Estimates from a network trained on simulations for real and hypothetical materials.

When R-3 CaSnO3(01-12) on P-3m1 BaMg2Bi2(0001) is calculated with ML-r2SCAN+rVV10 with HSE06 band edges, the VBO (CaSnO3 − BaMg2Bi2) is -4.2 eV.
We ran ML-r2SCAN on the (10-11) surface of BaMgAs2 [P-62m] and found that its surface energy is 0.6 J/m2.
We ran ML-r2SCAN with hybrid band edges on amorphous Nd0.7Lu0.3O1.09N0.27 on 4H-SiC (remark: a learned potential made the glass; this method failed a lab check; 4f levels left out) and found that its CBO (Nd0.7Lu0.3O1.09N0.27 − 4H-SiC) is -0.3 eV.
We ran ML-HSE06 with spin-orbit coupling where it matters, averaged at 300 K, over all directions on monoclinic B3AlN4 [Pm] and found that its average hole effective mass (HSE06) is 1.1 m_e.